{"compound": "orthorhombic C8H6Br3NO", "space_group": "No. 29", "method": "ML-DFT-r2SCAN", "electronic permittivity by r2SCAN": 3.00}
{"compound": "hafnium-antimony-tellurium glass (12 at.% Hf, 59 at.% Sb and 29 at.% Te)", "method": "ML-r2SCAN+rVV10", "remark": "a learned potential made the glass", "density [g/cm³]": 6.60}
{"compound": "rhombohedral Rb4CdO3", "space_group": "No. 166", "method": "ML-DFT-r2SCAN", "mean electron mass [m_e]": 0.45}
{"compound": "monoclinic LiSr2RuO6", "space_group": "No. 14", "method": "ML-DFT-r2SCAN", "bulk modulus [GPa]": 91}